Estimated by a model fitted to DFT

polar orthorhombic hafnium oxide (Pca2$_{1}$), (Mg$_\text{Hf}$–I$_\text{O}$) defect complex by estimated HSE06 (remark: shallow levels aren't counted) → transition level (+/-) above E$_{v}$ 1.7 eV
4H-silicon carbide, (V$_\text{C}$–Te$_\text{Si}$) defect complex by ML-estimated HSE06 → association energy (positive means attraction) for Te$_\text{Si}^{••}$ + V$_\text{C}^{×}$ -> (Te$_\text{Si}$-V$_\text{C}$)$^{••}$ 2.31 eV
GaP (gallium phosphide) (F$\bar{4}$3m), V$_\text{P}$-mediated N$_\text{P}$ diffusion, zinc-blende, singly negative by surrogate HSE06 → migration barrier 2.73 eV
ZnO (zinc oxide) (P6$_{3}$mc), diffusion of interstitial Ga, wurtzite, singly positive by surrogate r²SCAN → migration barrier 0.74 eV
alpha-quartz silica, (K$_\text{Si}$–F$_\text{O}$) defect complex by surrogate HSE06 → association energy (positive means attraction) for F$_\text{O}^{•}$ + K$_\text{Si}^{•}$ -> (F$_\text{O}$-K$_\text{Si}$)$^{••}$ 1.56 eV
α-Al2O3 (R-3c), interstitial Cr next to interstitial Mn by surrogate HSE06 → association energy (positive means attraction) for neutral pair from neutral constituents 1.15 eV
A-type lanthanum oxide, (Li$_\text{i}$–N$_\text{O}$) defect complex by estimated HSE06 → association energy (positive means attraction) for Fermi level in the middle of the gap 0.31 eV
diamond-cubic germanium, (K$_\text{i}$–Te$_\text{Ge}$) defect complex by ML-HSE06 → association energy (positive means attraction) for neutral pair from neutral constituents 0.07 eV
HfZrO$_{4}$ (HZO) (Pc), (Y$_\text{Zr}$–In$_\text{Zr}$) defect complex, alloy in an ordered configuration by estimated HSE06 → association energy (positive means attraction) for neutral pair from neutral constituents 0.79 eV
diamond cubic silicon, (Si$_\text{i}$–Fe$_\text{i}$) defect complex by ML-HSE06 (remark: shallow levels aren't counted) → double donor level (2+/+) above E$_{v}$ 0.15 eV
α-tin monoxide, (N$_\text{i}$–Sr$_\text{Sn}$) defect complex by ML-HSE06 → association energy (positive means attraction) for neutral pair from neutral constituents 0.28 eV
wurtzite BeO (P63mc), Mg on Be's site next to interstitial F by surrogate HSE06 → association energy (positive means attraction) for Mg$_\text{Be}^{×}$ + F$_\text{i}^{•}$ -> (Mg$_\text{Be}$-F$_\text{i}$)$^{•}$ 0.69 eV
h-BN, Mg-for-B substitution paired with a Zn-for-B substitution by surrogate HSE06 (remark: shallow levels aren't counted) → double acceptor level (-/2-) above E$_{v}$ 3.53 eV
alpha-quartz germanium dioxide (P3$_{1}$21), (P$_\text{Ge}$–Na$_\text{Ge}$) defect complex by ML-HSE06 → association energy (positive means attraction) for Na$_\text{Ge}$′ + P$_\text{Ge}^{•}$ -> (Na$_\text{Ge}$-P$_\text{Ge}$)$^{×}$ 1.66 eV
TiO$_{2}$ (titanium dioxide) (I4$_{1}$/amd), diffusion of interstitial F, anatase, singly negative by ML-r²SCAN → migration barrier 0.58 eV
MoS$_{2}$ (molybdenum disulfide) (P6$_{3}$/mmc), diffusion of interstitial Al, bulk 2H, singly negative by ML-predicted HSE06 → migration barrier 1.29 eV